Estimated by a model fitted to DFT

* baddeleyite-type HfO2, Cu_i-Cu_i: ML-DFT-HSE06 (remark: shallow levels aren't counted) transition level above valence band (+4/+3) 1.85 eV
* α-Al2O3 in R-3c, No. 167, C_O-Cu_Al: ML-estimated DFT-HSE06 (remark: shallow levels aren't counted) transition level above valence band (+5/+4) 0.49 eV